ML estimates for possibly hypothetical materials

Formula  Space group  Theory  Energy of formation [eV/atom]
tetragonal LuB2O4Br  P4/mmm  ML-r²SCAN+U  -2.88
Nb2Pd8As  Immm  ML-DFT (r2SCAN)  -0.39
monoclinic Bi2FeScO6  Cm  ML-r²SCAN+U  -2.08
rhombohedral Nb3Ru6TeO24  R3  ML-DFT (r2SCAN)  -1.59
rhombohedral Ca2IrSi  R3m  ML-DFT (r2SCAN)  -0.65
rhombohedral LiTi6Nb6C8S8  R-3m  ML-DFT (r2SCAN)  -1.13
VZnC  P21/m  ML-DFT (r2SCAN)  -0.33
orthorhombic Ca5Mn2Zn15NiAg  Pmm2  ML-DFT (r2SCAN)  -0.21
hexagonal Ba2CaFe6  P6/mmm  ML-DFT (r2SCAN)  0.26
tetragonal ScZrPtCa  P4mm  ML-DFT (r2SCAN)  -0.58
trigonal Ti3CNS  P-3m1  ML-DFT (r2SCAN)  -1.52
monoclinic CsKCdCl4  P21/m  ML-r²SCAN+rVV10  -1.93
trigonal Mg7Zn2As2Te6  P-3m1  ML-r²SCAN+rVV10  -0.83
hexagonal SiErTi  P-6m2  ML-DFT (PBEsol)  -0.56
orthorhombic SrMoRu2As3  Pnma  ML-DFT (r2SCAN)  -0.56
BaCa35Zn5Cu16Bi7  C2  ML-DFT (r2SCAN)  -0.37
cubic PdHf9O20  Im-3m  ML-DFT (r2SCAN)  -3.38
monoclinic Mg2BiSbO6  C2/m  ML-DFT (r2SCAN)  -2.06
monoclinic ScNi4Ga  C2/m  ML-DFT (r2SCAN)  -0.38
triclinic SrSi8Sb11Te3As4  P-1  ML-DFT (r2SCAN)  -0.10
triclinic Co2MnSn  P-1  ML-DFT (r2SCAN)  -0.03
rhombohedral Ba2InUS6  R-3  ML-DFT (r2SCAN)  -1.78
Mn2ZnBi6Au5  P2/c  ML-OFR2  0.04
tetragonal AlPd6Bi  I-42m  ML-DFT (r2SCAN)  -0.41